PdAgGa6 (P-6m2, No. 187)
functional: ML-r²SCAN
ħω_p (max): 7.72 eV

CoNiRh (I4mm, No. 107)
functional: ML-r²SCAN
ħω_p (max): 6.89 eV

ReCoOs2 (Cmcm, No. 63)
functional: ML-r²SCAN
ħω_p (max): 4.50 eV

TaZn7In7W4 (P-1, No. 2)
functional: ML-r²SCAN
ħω_p (max): 3.82 eV

Fe5IrSi2 (P-4m2)
functional: ML-r²SCAN
ħω_p (max): 4.96 eV

ScU2In2 (I4/mmm, No. 139)
functional: ML-r²SCAN
ħω_p (max): 2.61 eV

YPtGe (Pnma, No. 62)
functional: ML-r²SCAN
ħω_p (max): 4.95 eV

Sr4PtAu (P4/mmm, No. 123)
functional: ML-r²SCAN
ħω_p (max): 3.06 eV

GeNbAu2 (Pmma, No. 51)
functional: ML-r²SCAN
ħω_p (max): 5.34 eV

LaSc4In2Fe3Pt4 (P3m1)
functional: ML-r²SCAN
ħω_p (max): 2.27 eV

ZrZn2Ge2 (P-3m1, No. 164)
functional: ML-r2SCAN+rVV10
ħω_p (max): 3.57 eV

Ge3SbPd3Rh2 (Cm, No. 8)
functional: ML-r²SCAN
ħω_p (max): 4.32 eV